Estimates for ideal, clean interfaces

Calculations on the Ba(110)/WO3(001) interface with estimated r2SCAN+rVV10 (remark: this method failed a lab check: a work of adhesion's change between two substrates) yield an interfacial work of separation of 2.57 J/m2.
With estimated r2SCAN+rVV10, we obtain for the cubic VN(100)/trigonal Ag2F(10-10) interface an interfacial work of separation of 1.81 J/m2.
With estimated r2SCAN+rVV10, we obtain for the trigonal Ta2C(0001)/cubic HfB12(111) interface an interfacial work of separation of 8.1 J/m2.
Calculations on I4/mcm CuAl2(110) on P-6m2 TaN(10-11) with estimated r2SCAN+rVV10 yield an interfacial work of separation of 3.28 J/m2.
Calculations on the tetragonal Ti3Ge(101)/orthorhombic Ni2Ge(001) interface with estimated r2SCAN+rVV10 yield an interfacial work of separation of 4.16 J/m2.
Calculations on the cubic Au(111)/hexagonal Hf(0001) interface with estimated r2SCAN+rVV10 yield an interfacial work of separation of 3.92 J/m2.
Calculations on the orthorhombic LaInO3(100)/tetragonal Ga2AsP(112) [zincblende (110)] interface with estimated r2SCAN+rVV10 yield an interfacial work of separation of 1.38 J/m2.
Calculations on the hexagonal Co(0001)/orthorhombic ZnSiN2(100) interface with estimated r2SCAN+rVV10 (remark: this method failed a lab check: work of separation) yield an interfacial work of separation of 2.51 J/m2.
With estimated r2SCAN+rVV10, we obtain for the cubic NdMg2(111)/cubic Rb2S(111) interface (remark: this method failed a lab check: work of separation) an interfacial work of separation of 0.5 J/m2.
With estimated r2SCAN+rVV10, we obtain for P63/mmc Cd(0001) on P63mc CdS(10-10) (remark: this method failed a lab check: work of separation) an interfacial work of separation of 0.61 J/m2.
With estimated r2SCAN+rVV10, we obtain for P41212 Ti5Si4(101) on Fm-3m BaSe(100) (remark: this method failed a lab check: work of separation) an interfacial work of separation of 0.92 J/m2.
Calculations on the tetragonal TiAl(001)/cubic Ca4Al6O13(100) interface with estimated r2SCAN+rVV10 (remark: this method failed a lab check: work of separation) yield an interfacial work of separation of 2.01 J/m2.